Surrogate-model predictions

Formula; Symmetry; System; Method; Remark; Result
quartz-type GeO2; -; magnesium–nitrogen defect pair (Mg_Ge–N_i); ML-estimated HSE06; shallow levels aren't counted; transition level ε(2+/+) measured from the VBM 1.14 eV
monoclinic ZrO2; P21/c; Nb on Zr's site next to interstitial K; surrogate HSE06; shallow levels aren't counted; transition level ε(+/0) measured from the VBM 4.14 eV
4H-SiC; P63mc; Hf on Si's site next to vanadium (V, which isn't a vacancy) on Si's site; ML-predicted HSE06; shallow levels aren't counted; transition level ε(0/−) measured from the VBM 2.03 eV
monoclinic HfO2; P2_1/c; tungsten–iron defect pair (W_Hf–Fe_i); ML-HSE06; shallow levels aren't counted; transition level ε(−/2−) measured from the VBM 5.19 eV
rutile TiO2; -; titanium divacancy (V_Ti–V_Ti); ML-predicted HSE06; shallow levels aren't counted; transition level ε(4−/8−) measured from the VBM 1.4 eV
α-CaF2; -; gallium–nickel defect pair (Ga_Ca–Ni_i); ML-HSE06; shallow levels aren't counted; transition level ε(+/−) measured from the VBM 7.15 eV
zincblende Si0.5Ge0.5; F-43m; gallium–sulfur defect pair (Ga_Si–S_Si), an ordered alloy; ML-predicted HSE06; shallow levels aren't counted; transition level ε(+/0) measured from the VBM 0.73 eV
wurtzite GaN; -; manganese–sodium defect pair (Mn_Ga–Na_i); ML-predicted HSE06; shallow levels aren't counted; transition level ε(+/0) measured from the VBM 1.14 eV